ML estimates for materials that may not exist:

ML-r²SCAN gives the (10-1) surface of monoclinic titanium diarsenide (TiAs₂) in C2/m a work function of 4.96 eV.
ML-r²SCAN predicts that orthorhombic K₂₄Ge₄SeS₃O₃₂ in Pmmn has a shear modulus of 18.7 GPa.
ML-r²SCAN gives hexagonal ThAsH in P-6m2 a bulk modulus of 106 GPa.
ML-r²SCAN predicts that rhombohedral Zn₂Cu₁₅La₂ in R-3m has an energy of formation of -0.11 eV per atom.
ML-r²SCAN with HSE06 band edges gives a La-site vacancy in orthorhombic LaBO₂Se in Cmc2₁ (Δμ at the growth limit of lowest defect ΔH_f) (remark: further charges may be stable) a formation energy with Fermi level in mid gap of 2.10 eV.
ML-r²SCAN predicts that glassy Fe₀.₅Al₀.₀₅B₀.₄₅ (remark: a learned potential made the glass) has a formation energy of -0.04 eV/atom.
ML-r²SCAN+rVV10 predicts that the (001) surface of monoclinic Ga₄Hg₄SeS₇ in P2₁ has a surface energy of 0.38 J/m².
ML-r²SCAN with HSE06 band edges gives a Mg-site vacancy in tetragonal AlMg₂AgTe₄ in I-42m (Δμ at the growth limit of lowest defect ΔH_f) (remark: further charges may be stable) a formation energy with Fermi level in mid gap of 0.76 eV.